Estimates from a network trained on simulations

Q: What does ML-r²SCAN+rVV10 give for P6/mmm ZrB2(0001) on Pnma IrSi(101), fit 2 (remark: this method failed a lab check)?
A: The work of separation is 4.79 J/m2.

Q: What does ML-r²SCAN with HSE06 band edges give for Mg on In's site in In2Si2O7 (space group C2/m) (in the growth that favours it most) (remark: further charges may be stable)?
A: The defect formation energy with EF halfway between the VBM and CBM is 0.86 eV.

Q: What does ML-r²SCAN give for Fe5Al2Si (space group I4/mmm)?
A: The bulk modulus K is 143 GPa.

Task: estimate the ML-r²SCAN result for P and Mn on each other's sites in HfMn4P2 (space group P42/mnm) (charge: 0).
Answer: ΔE for site exchange of a nearby atom pair 2.84 eV

Task: estimate the ML-r²SCAN result for Be3Al2SiS8 (space group P-4).
Answer: high-frequency dielectric constant 5.01

Task: estimate the ML-r²SCAN+rVV10 result for the (1 0 0) surface of CdGaSbTe (space group Pca2_1, No. 29) (from the bulk band edges).
Answer: IP 5.00 eV

Q: What does ML-r²SCAN+D3 give for amorphous Si32Ge14Se54 (remark: a learned potential made the glass)?
A: The estimated band gap excluding tail states is 1.88 eV.

Task: estimate the ML-r²SCAN+rVV10 result for the (1 3 0) surface of Mg3PaNi4Te4 (space group C222_1, No. 20).
Answer: γ_surf 0.95 J/m2

Q: What does ML-r²SCAN give for BaAu12 (space group I4/mmm, No. 139)?
A: The bare plasma frequency ωpl is 4.83 eV.

Q: What does ML-r²SCAN give for WCrIn (space group Amm2, No. 38)?
A: The ΔEf is 0.22 eV per atom.

Q: What does ML-r²SCAN, averaged at 300 K, over all directions give for Mg4HfP4 (space group Cmcm, No. 63)?
A: The ⟨mh*⟩ is 0.68 m₀.

Q: What does ML-r²SCAN+rVV10 with HSE06 band edges give for P-3m1 Ti2O(10-10) on top of P4_2/mnm SnO2(100), coincidence cell 3 (remark: this method failed a lab check)?
A: The Schottky barrier Φn is -0.59 eV.

Task: estimate the ML-r²SCAN on a learned potential's paths result for Si vacancy hopping in Ni3RhSi4 (space group Pm, No. 6) (path: the easiest).
Answer: migration energy 1.13 eV

Task: estimate the ML-r²SCAN result for Ba3Ca3Ga4As8 (space group I4/m, No. 87).
Answer: r2SCAN high-frequency relative permittivity 10.5

Task: estimate the ML-r²SCAN+rVV10 result for the (1 0 0) surface of K2ReO3Cl3 (space group Pnma, No. 62) (from the bulk band edges).
Answer: IP 6.70 eV

Task: estimate the ML-HSE06 result for YHfF7 (space group P2_1/c, No. 14).
Answer: estimated VBM–CBM gap 9.41 eV

Q: What does ML-r²SCAN give for Ga3RhPd2In3 (space group P-62m)?
A: The estimated VBM–CBM gap is 0.00 eV.

Q: What does ML-r²SCAN give for LiYb(CO3)2 (space group C2/c, No. 15) (temperature: 300)?
A: The isotopically pure average lattice thermal conductivity at 300 K (r2SCAN, BTE) is 2.85 W/m-K.

Task: estimate the ML-r²SCAN+rVV10 result for the LiAuI4 homobilayer (remark: this method failed a lab check).
Answer: work of separation 0.247 J/m2

Task: estimate the ML-r²SCAN+rVV10 with HSE06 band edges result for Fm-3m NaCl(110) on Immm Na2PtO2(001).
Answer: valence band lineup (NaCl measured from Na2PtO2) -3.43 eV

Q: What does ML-r²SCAN+rVV10 with HSE06 band edges give for Fm-3m KBr(100) on R-3m RbHoSe2(10-11) (remark: 4f levels left out)?
A: The valence band lineup (KBr measured from RbHoSe2) is -1.72 eV.

Q: What does ML-r²SCAN give for VIr3 on In2AsP(001)?
A: The interfacial energy is 1.04 J/m2.

Task: estimate the ML-r²SCAN+rVV10, with HSE06's ε∞ result for Sr3Mg4MnTe6O5 (space group I-4, No. 82).
Answer: static εr 13.0

Q: What does ML-r²SCAN+D3 give for amorphous Ga–As–Te (7 at.% Ga, 40 at.% As and 53 at.% Te) (remark: a learned potential made the glass)?
A: The form. energy is 0.06 eV per atom.